# Approximate values from a learned model for materials that may not exist (not first-principles results)

ML-r²SCAN gives the (101) surface of Zr4NbAs4 (Pnma) an electron work function of 3.8 eV.
ML-r2SCAN+U and HSE06 predicts that tetragonal Ba₂CrO₄ (#139) has a static dielectric constant κ of 28.
ML-r²SCAN gives Au on In2AsP(001) a γ_int of 0.4 J/m².
ML-HSE06 with spin–orbit coupling gives the AlAsSb (93.75% Sb)/In₀.₅Ga₀.₅As₀.₂₅Sb₀.₇₅ interface (substrate: InP(001)) (remark: this method failed a lab check) a ΔEc (In₀.₅Ga₀.₅As₀.₂₅Sb₀.₇₅ relative to AlAs₀.₀₆₂₅Sb₀.₉₃₇₅) of -0.4 eV.
ML-r2SCAN+rVV10 with HSE06 band edges gives InGaP₂(001) [zincblende (100)] with a Pr₂O₂S(0001) overlayer, fit 4 (remark: 4f levels left out) a ΔEv (Pr₂O₂S relative to InGaP₂) of -1.6 eV.
ML-r²SCAN predicts that Cu2WO4 (C2) (remark: without LO-TO splitting) has a maximum zone-center phonon frequency (no LO-TO splitting) of 888 cm⁻¹.
ML-HSE06 gives triclinic CsNaLi₆Si₈O₂₀ (#2) a predicted E_gap of 6.4 eV.
ML-r2SCAN, quasi-harmonic to first order predicts that TbTh6TiSi10 (P-6m2) has an αV/3 at 300 K (r2SCAN) of 9 ppm/K.